Surrogate-model predictions

compound  method  remark  result
Gd2BiO2(103)/NbC(100)  surrogate r²SCAN+rVV10  -  work of separation (WoS) 1.5 J m⁻²
ZrGe(001)/ScPd3(110)  surrogate r²SCAN+rVV10  -  work of separation (WoS) 2.9 J m⁻²
LiTl(100)/CsPbF3(100)  surrogate r²SCAN+rVV10  this method failed a lab check: work of separation  work of separation (WoS) 1 J m⁻²
Ir(111)/trigonal Pr2O3(0001)  surrogate r²SCAN+rVV10  this method failed a lab check: work of separation  work of separation (WoS) 1.8 J m⁻²
PtS(110)/TeO2(101)  surrogate r²SCAN+rVV10  -  work of separation (WoS) 0.7 J m⁻²
ZrRu(100)/RbLuO2(10-14)  surrogate r²SCAN+rVV10  this method failed a lab check: work of separation  work of separation (WoS) 1.6 J m⁻²
Ag(001) in contact with NaF(110) (rock salt type)  surrogate r²SCAN+rVV10  this method failed a lab check: a work of adhesion's change between two substrates  interfacial cleavage energy 0.5 J m⁻²
TaC(100)/PdHg(110)  surrogate r²SCAN+rVV10  -  work of separation (WoS) 1.7 J m⁻²
Co(0001) in contact with Ga2O3(11−20) (corundum structure)  surrogate r²SCAN+rVV10  this method failed a lab check: a work of adhesion's change between two substrates  interfacial cleavage energy 1.6 J m⁻²
HfSi(001)/cubic ZnS(110)  surrogate r²SCAN+rVV10  this method failed a lab check: work of separation  work of separation (WoS) 1.2 J m⁻²
I-42d ZnSnP2(101) on I-42d AgInS2(101)  surrogate r²SCAN+rVV10  -  work of separation (WoS) 1 J m⁻²
Pt(100)/Ta5B6(111)  surrogate r²SCAN+rVV10  -  work of separation (WoS) 5.1 J m⁻²
Y2BiO2(001)/HfRu(111)  surrogate r²SCAN+rVV10  -  work of separation (WoS) 3.1 J m⁻²
V3B4(001)/CuAl2(211)  surrogate r²SCAN+rVV10  -  work of separation (WoS) 4 J m⁻²
Nb5Se4(110)/CaCl2(010)  surrogate r²SCAN+rVV10  this method failed a lab check: work of separation  work of separation (WoS) 0.4 J m⁻²
RuAl(110) in contact with TiSi-terminated Ti5Si3(10−11) (Mn5Si3 type)  surrogate r²SCAN+rVV10  this method has passed no lab check, and failed one on pairs that react  interfacial cleavage energy 3.7 J m⁻²